Estimates for ideal, clean interfaces

crystal & method & remark & work of separation [J/m²] \\
\hline
tantalum(110)–C49-type zirconium disilicide (001) interface & ML-r2SCAN+rVV10 & this method has passed no lab check, and failed one on pairs that react & 3.74 \\
film of Fd$\bar{3}$m silicon(111) on R$\bar{3}$m GST124(0001) & ML-r2SCAN+rVV10 & - & 1 \\
film of F$\bar{4}$3m gallium antimonide (110) on R$\bar{3}$m gallium germanium telluride (0001) & ML-r2SCAN+rVV10 & - & 0.19 \\
film of I4/mcm strontium disulfide (112) on I4$_1$/amd thorium tetrachloride (101) & ML-r2SCAN+rVV10 & - & 0.71 \\
Sr(001) on BeAl2O4(100) (olivine structure) & ML-r2SCAN+rVV10 & this method failed a lab check: a work of adhesion's change between two substrates & 2.1 \\
film of Pm$\bar{3}$n trimolybdenum silicide (111) on Pm$\bar{3}$m LaPb$_3$(111) & ML-r2SCAN+rVV10 & - & 2.54 \\
film of Pm$\bar{3}$m LuPd(100) on I4/mmm NbPd$_3$(001) & ML-r2SCAN+rVV10 & - & 3.56 \\
film of Fm$\bar{3}$m palladium(110) on Pbam Bi$_2$Al$_4$O$_9$(001) & ML-r2SCAN+rVV10 & this method failed a lab check: work of separation & 0.96 \\
film of P6$_3$/mmc Ti$_2$AlN(0001) on Pm$\bar{3}$m ZrRh$_3$(111) & ML-r2SCAN+rVV10 & - & 5.16 \\
film of Pnma dicobalt silicide (100) on Cmcm scandium digermanide (021) & ML-r2SCAN+rVV10 & - & 3.95 \\
P-3m1 Ta2C(0001) on Im-3m Ta(111) & ML-r2SCAN+rVV10 & - & 4.6 \\
Fm-3m ZrO2(111) on Imma BaPbO3(110) & ML-r2SCAN+rVV10 & - & 0.86 \\